1. KNbO3/YInO3 heterostructure, coherently strained to (001)-oriented LaInO3: an ML model of a dielectric-dependent hybrid + SOC (remark: this method failed a lab check) conduction band step from KNbO3 to YInO3 1.71 eV
2. Sr0.5Pb0.5SnO3/LaAl0.5Y0.5O3 on SrTiO3(001): an ML model of a dielectric-dependent hybrid + SOC (remark: this method failed a lab check) conduction band step from Sr0.5Pb0.5SnO3 to LaAl0.5Y0.5O3 2.75 eV
3. β-Al1.25In0.5Ga0.25O3/β-Al0.75In0.5Ga0.75O3 on β-Al0.5Ga1.5O3(010): an ML model of a dielectric-dependent hybrid + SOC (remark: this method failed a lab check) conduction band step from β-Al1.25In0.5Ga0.25O3 to β-Al0.75In0.5Ga0.75O3 -0.46 eV
4. SrZrO3/BiAl0.25Sc0.75O3 on Sr0.5Pb0.5TiO3(001): an ML model of a dielectric-dependent hybrid + SOC (remark: this method failed a lab check) conduction band step from SrZrO3 to BiAl0.25Sc0.75O3 -1.11 eV
5. NaTaO3/NaTaxSb1−xO3 (x = 0.5) heterostructure, coherently strained to (001)-oriented SrSnO3: an ML model of a dielectric-dependent hybrid + SOC (remark: this method failed a lab check) conduction band step from NaTaO3 to NaTa0.5Sb0.5O3 0.28 eV
6. PbHfxTi1−xO3 (x = 0.75)/Ba0.5Sr0.5Hf0.25Ti0.75O3 heterostructure, coherently strained to (001)-oriented SrTiO3: an ML model of a dielectric-dependent hybrid + SOC (remark: this method failed a lab check) conduction band step from PbHf0.75Ti0.25O3 to Ba0.5Sr0.5Hf0.25Ti0.75O3 -0.43 eV
7. LaAlO3/LaAl0.75Lu0.25O3 on Ba0.5Pb0.5TiO3(001): an ML model of a dielectric-dependent hybrid + SOC (remark: this method failed a lab check) conduction band step from LaAlO3 to LaAl0.75Lu0.25O3 0.70 eV
8. NaNbO3/LaScxY1−xO3 (x = 0.75) heterostructure, coherently strained to (001)-oriented SrTiO3: an ML model of a dielectric-dependent hybrid + SOC (remark: this method failed a lab check) conduction band step from NaNbO3 to LaSc0.75Y0.25O3 3.12 eV
9. Ba0.5Ca0.5Zr0.75Sn0.25O3/YxBi1−xScO3 (x = 0.5) heterostructure, coherently strained to (001)-oriented Ba0.5Sr0.5Zr0.5Ti0.5O3: an ML model of a dielectric-dependent hybrid + SOC (remark: this method failed a lab check) conduction band step from Ba0.5Ca0.5Zr0.75Sn0.25O3 to Y0.5Bi0.5ScO3 -0.40 eV
10. KNbO3/YScxLu1−xO3 (x = 0.5) heterostructure, coherently strained to (001)-oriented Ba0.5Sr0.5ZrO3: an ML model of a dielectric-dependent hybrid + SOC (remark: this method failed a lab check) conduction band step from KNbO3 to YSc0.5Lu0.5O3 3.56 eV
11. KxNa1−xSbO3 (x = 0.5)/PbZrO3 heterostructure, coherently strained to (001)-oriented LaInO3: an ML model of a dielectric-dependent hybrid + SOC (remark: this method failed a lab check) conduction band step from K0.5Na0.5SbO3 to PbZrO3 2.85 eV
12. SrxPb1−xHfO3 (x = 0.5)/CaHfO3 heterostructure, coherently strained to (001)-oriented LaScO3: an ML model of a dielectric-dependent hybrid + SOC (remark: this method failed a lab check) conduction band step from Sr0.5Pb0.5HfO3 to CaHfO3 1.34 eV
13. β-Al0.25In0.5Ga1.25O3/β-AlInxGa1−xO3 (x = 0.5) heterostructure, coherently strained to (010)-oriented β-Al0.75Ga1.25O3: an ML model of a dielectric-dependent hybrid + SOC (remark: this method failed a lab check) conduction band step from β-Al0.25In0.5Ga1.25O3 to β-AlIn0.5Ga0.5O3 0.35 eV
14. β-AlInxGa1−xO3 (x = 0.25)/β-AlGaO3 heterostructure, coherently strained to (010)-oriented β-Al0.5Ga1.5O3: an ML model of a dielectric-dependent hybrid + SOC (remark: this method failed a lab check) conduction band step from β-AlIn0.25Ga0.75O3 to β-AlGaO3 0.51 eV
15. NaSbO3/KTaO3 on K0.5Ag0.5NbO3(001): an ML model of a dielectric-dependent hybrid + SOC (remark: this method failed a lab check) conduction band step from NaSbO3 to KTaO3 1.26 eV
16. PbTiO3/Sr0.5Pb0.5TiO3 on NdScO3(001): an ML model of a dielectric-dependent hybrid + SOC (remark: this method failed a lab check) conduction band step from PbTiO3 to Sr0.5Pb0.5TiO3 0.10 eV
17. PbSnO3/K0.5Ag0.5Ta0.5Nb0.5O3 heterostructure, coherently strained to (001)-oriented BaSn0.25Ti0.75O3: an ML model of a dielectric-dependent hybrid + SOC (remark: this method failed a lab check) conduction band step from PbSnO3 to K0.5Ag0.5Ta0.5Nb0.5O3 -0.26 eV
18. β-AlIn0.25Ga0.75O3/β-Ga2O3 on β-Al1.5Ga0.5O3(010): an ML model of a dielectric-dependent hybrid + SOC (remark: this method failed a lab check) conduction band step from β-AlIn0.25Ga0.75O3 to β-Ga2O3 -0.61 eV
19. LaInO3/BaZr0.5Sn0.5O3 on BiYO3(001): an ML model of a dielectric-dependent hybrid + SOC (remark: this method failed a lab check) conduction band step from LaInO3 to BaZr0.5Sn0.5O3 1.19 eV
20. NaSbO3/CaSnO3 on SrTiO3(001): an ML model of a dielectric-dependent hybrid + SOC (remark: this method failed a lab check) conduction band step from NaSbO3 to CaSnO3 1.90 eV
21. BaTiO3/CaTiO3 heterostructure, coherently strained to (001)-oriented KTaO3: an ML model of a dielectric-dependent hybrid + SOC (remark: this method failed a lab check) conduction band step from BaTiO3 to CaTiO3 0.33 eV
22. β-Al0.5Ga1.5O3/β-AlIn0.5Ga0.5O3 on β-Ga2O3(−201): an ML model of a dielectric-dependent hybrid + SOC (remark: this method failed a lab check) conduction band step from β-Al0.5Ga1.5O3 to β-AlIn0.5Ga0.5O3 -0.04 eV
23. Y0.5Bi0.5ScO3/SrZr0.5Hf0.5O3 on Sr0.5Pb0.5Sn0.5Ti0.5O3(001): an ML model of a dielectric-dependent hybrid + SOC (remark: this method failed a lab check) conduction band step from Y0.5Bi0.5ScO3 to SrZr0.5Hf0.5O3 0.58 eV
24. β-Ga2O3/β-(AlxIn1−x)2O3 (x = 0.75) heterostructure, coherently strained to (010)-oriented β-AlGaO3: an ML model of a dielectric-dependent hybrid + SOC (remark: this method failed a lab check) conduction band step from β-Ga2O3 to β-Al1.5In0.5O3 0.77 eV